# Estimates from a network trained on simulations for real and hypothetical materials (not first-principles results)

ML-r2SCAN gives the (20-1) surface of SbIO5 (space group C2/c) an E_vac − E_VBM of 7.28 eV.
ML-r2SCAN predicts that amorphous Si46Mg41Ti13 oxide (remark: a learned potential made the glass) has an energy of formation (E_form) of -2.96 eV atom⁻¹.
ML-r2SCAN predicts that Na2MnSnS4 (space group Pmn21, orthorhombic) (temperature: 300 K) has an isotopically pure κph of 2.68 W m-1 K-1.
ML-r2SCAN gives La2Pt3In9 (space group C2/c) an unscreened plasma frequency of 2.79 eV.
ML-HSE06 gives K2(NO2)Br (space group P21/c) an ion-clamped dielectric constant of 2.22.
ML-r2SCAN gives the (210) surface of GeSi (space group F-43m) an E_vac − E_VBM of 4.96 eV.
ML-HSE06 gives silicon aluminum scandium magnesium oxide glass (Al/(Si+Al+Sc+Mg) = 0.2, Sc/(Si+Al+Sc+Mg) = 0.08, Mg/(Si+Al+Sc+Mg) = 0.08) (remark: a learned potential made the glass) an estimated band gap (tail states included) of 5.69 eV.
ML-r2SCAN with HSE06 band edges predicts that dicopper antimonide on top of 6H-SiC(000-1) (remark: this method failed a lab check) has an Ec − EF at the interface of 1.65 eV.